Approximate values from a learned model.

Q: What does ML-r²SCAN give for the (001) surface of ZrScAu (space group Pnma)?
A: The adsorption energy E_ads of Cl at the r2SCAN level is -3.2 eV.

Q: What does an ML model of a learned potential give for a-Si0.37Ta0.32Mg0.24Ti0.07O1.92?
A: The mass density is 4.4 g/cm^3.

Task: estimate the ML-HSE06+SOC result for AlP1−xSbx (x = 0.75)/AlAs on a (001) GaAs substrate (remark: this method failed a lab check).
Answer: band offset VBM(first layer) − VBM(second layer) 1.1 eV

Task: estimate the ML-r²SCAN+rVV10 with HSE06 band edges result for a Rh(111) contact to HfS2 monolayer (remark: this method failed a lab check).
Answer: electron barrier height 0.6 eV

Q: What does ML-r²SCAN with HSE06 band edges give for ScB12/BAs(001) (remark: this method failed a lab check)?
A: The electron barrier height is 1.1 eV.

Task: estimate the ML-r²SCAN with hybrid band edges result for an a-Sr2In2O5 gate dielectric on GaN (remark: a learned potential made the glass; this method failed a lab check).
Answer: band offset CBM(insulator) − CBM(semiconductor) -0.4 eV

Task: estimate the ML-r²SCAN+rVV10 with HSE06 band edges result for La(111) on CaZrO3(001) (orthorhombic perovskite structure).
Answer: electron barrier height 0.8 eV

Task: estimate the ML-r²SCAN+rVV10 result for ScTiAs (space group P4/nmm) (remark: without LO-TO splitting).
Answer: ω_max(Γ) 317 1/cm

Task: estimate the ML-HSE result for F vacancy in NaLi3Be2F8 (space group Ima2) (remark: further charges may be stable).
Answer: (1+/0) CTL above the VBM 7.6 eV

Task: estimate the ML-r²SCAN+U result for LaTiVAs2PO12 (space group P21).
Answer: CBM effective mass 18 m_0

Task: estimate the ML model of a dielectric-dependent hybrid+SOC result for PbHfO3/SrxPb1−xTiO3 (x = 0.5) on a (001) BiAl0.25Sc0.75O3 substrate (remark: this method failed a lab check).
Answer: band offset VBM(first layer) − VBM(second layer) -0.1 eV

Task: estimate the ML-r²SCAN+rVV10 result for a monoclinic LaNbO4(22-1)/rhombohedral Ba3Nb2O8(0001) stack (remark: this method failed a lab check).
Answer: work of separation (WoS) 1.1 J m⁻²

Q: What does ML-HSE06+SOC give for AlSb/In0.8125Ga0.1875As0.375Sb0.625 on a (001) GaSb substrate (remark: this method failed a lab check)?
A: The band offset VBM(first layer) − VBM(second layer) is -0.4 eV.

Task: estimate the ML-r²SCAN result for LiRhZn2 (space group Fm-3m).
Answer: E_f -0.4 eV per atom

Q: What does ML-HSE give for RaNdFe2O5 (space group P4/mmm) (remark: 4f levels left out)?
A: The predicted E_g is 0.8 eV.

Task: estimate the ML-r²SCAN result for ZrMn7Ni8Sb8 (space group F-43m).
Answer: compression modulus 115 GPa

Task: estimate the ML-r²SCAN result for K2Li14Pb3O14 (space group Immm).
Answer: total (electronic + ionic) dielectric constant 13

Q: What does ML-r²SCAN give for amorphous zinc lanthanum silicon oxynitride (Zn0.65La0.27Si0.08O1.126N0.059) (remark: a learned potential made the glass)?
A: The low-frequency dielectric constant is 17.

Q: What does ML-HSE give for AlTaO4 (space group C2/m) (remark: without LO-TO splitting)?
A: The ω_max(Γ) is 975 1/cm.

Task: estimate the ML-r²SCAN result for a Cu2Ni4InZn(112) slab (space group P4/mmm).
Answer: work function 4.7 eV

Q: What does ML-r²SCAN give for a-Si0.41Hf0.41W0.18O2.18 (remark: a learned potential made the glass)?
A: The low-frequency dielectric constant is 9.

Q: What does ML-r²SCAN, quasi-harmonic to first order give for Dy2Al3Si2 (space group C2/m)?
A: The mean linear thermal expansion coefficient at 300 K from r2SCAN is 11 10⁻⁶/K.

Task: estimate the ML-r²SCAN result for a-Te0.71Al0.15Se0.14 (remark: a learned potential made the glass).
Answer: low-frequency dielectric constant 26

Task: estimate the ML-HSE result for BeBPS (space group Pmm2).
Answer: predicted E_g 1.8 eV